Approximate values from a learned model for materials that may not exist (not calculations)

Calculations on amorphous tungsten-silver-tellurium (21 at.% W, 13 at.% Ag and 66 at.% Te) with ML-r²SCAN with HSE06's shift (remark: a learned potential made the glass; this method failed a lab check) yield an estimated Eg (Tauc) of 0.87 eV. With ML-r²SCAN with HSE06's shift, we obtain for amorphous Sn70W24Zn6 oxide (remark: a learned potential made the glass; this method failed a lab check) an estimated Eg (Tauc) of 3.36 eV. Calculations on a-(Ti0.69Ge0.31)O2 with ML-r²SCAN with HSE06's shift (remark: a learned potential made the glass; this method failed a lab check) yield an estimated Eg (Tauc) of 4.22 eV. Calculations on amorphous Si68Al32 oxynitride with 47% N with ML-r²SCAN with HSE06's shift (remark: a learned potential made the glass; this method failed a lab check) yield an estimated Eg (Tauc) of 5.22 eV. With ML-r²SCAN with HSE06's shift, we obtain for amorphous Ti-doped Ga2O3 (4 cation % Ti) (remark: a learned potential made the glass; this method failed a lab check) an estimated Eg (Tauc) of 3.50 eV. With ML-r²SCAN with HSE06's shift, we obtain for amorphous zirconium-arsenic-selenium (46 at.% Zr, 5 at.% As and 49 at.% Se) (remark: a learned potential made the glass; this method failed a lab check) an estimated Eg (Tauc) of 2.39 eV. With ML-r²SCAN with HSE06's shift, we obtain for amorphous Sb70Ge30 (remark: a learned potential made the glass; this method failed a lab check) an estimated Eg (Tauc) of 0.27 eV. With ML-r²SCAN with HSE06's shift, we obtain for a-(B0.56Bi0.44)2O3 (remark: a learned potential made the glass; this method failed a lab check) an estimated Eg (Tauc) of 4.04 eV. Calculations on a-Nb21.2Si8.6O70.2 with ML-r²SCAN with HSE06's shift (remark: a learned potential made the glass; this method failed a lab check) yield an estimated Eg (Tauc) of 4.34 eV. With ML-r²SCAN with HSE06's shift, we obtain for amorphous Zn/Al-doped SnO2 (12 cation % Zn and 10 cation % Al) (remark: a learned potential made the glass; this method failed a lab check) an estimated Eg (Tauc) of 2.32 eV. With ML-r²SCAN with HSE06's shift, we obtain for a-Pb24Te17.4O58.7 (remark: a learned potential made the glass; this method failed a lab check) an estimated Eg (Tauc) of 3.27 eV. With ML-r²SCAN with HSE06's shift, we obtain for amorphous Cu60Ti40 oxide (remark: a learned potential made the glass; this method failed a lab check) an estimated Eg (Tauc) of 3.63 eV. Calculations on a-Ta12.2B9.5Si8.6Ti2.6O67.1 with ML-r²SCAN with HSE06's shift (remark: a learned potential made the glass; this method failed a lab check) yield an estimated Eg (Tauc) of 4.79 eV. With ML-r²SCAN with HSE06's shift, we obtain for a-Ge20.5Zn11.9Zr4.9O62.7 (remark: a learned potential made the glass; this method failed a lab check) an estimated Eg (Tauc) of 4.08 eV. With ML-r²SCAN with HSE06's shift, we obtain for a-Nb19.5Si10.5O69.9 (remark: a learned potential made the glass; this method failed a lab check) an estimated Eg (Tauc) of 4.39 eV. With ML-r²SCAN with HSE06's shift, we obtain for a-Si28.9Al11.3O29.9N29.9 (remark: a learned potential made the glass; this method failed a lab check) an estimated Eg (Tauc) of 5.18 eV.